Learned estimates of DFT results for materials that may not exist:

Al as a dilute alloying solute in Hf [P63/mmc, hexagonal] was studied in ML-r2SCAN, where its heat of solution with respect to the pure elemental solute equals -0.6 eV.
P as a dilute alloying solute in Zr [Fm-3m, cubic] was studied in ML-r2SCAN, where its heat of solution with respect to the pure elemental solute equals -1.5 eV.
Al as a dilute alloying solute in Co [P63/mmc, hexagonal] was studied in ML-r2SCAN, where its heat of solution with respect to the pure elemental solute equals -0.8 eV.
Within ML-r2SCAN, Cu as a dilute alloying solute in Ti [P63/mmc, hexagonal] is found to have a heat of solution with respect to the pure elemental solute of 0.4 eV.